1. Ca6Ag5Zn (Cmmm): ML-r2SCAN meta-GGA resistivity times mean free path along best axis 10.3 ×10⁻¹⁶ Ω m²
2. Sr5N3 (Cmcm, No. 63): ML-r2SCAN meta-GGA resistivity times mean free path along best axis 74 ×10⁻¹⁶ Ω m²
3. Y3ScCuS8 (P-1, No. 2): ML-r2SCAN+rVV10 resistivity times mean free path along best axis 31.8 ×10⁻¹⁶ Ω m²
4. Mn3Os2Sn (P4/mmm, No. 123): ML-r2SCAN meta-GGA resistivity times mean free path along best axis 14.7 ×10⁻¹⁶ Ω m²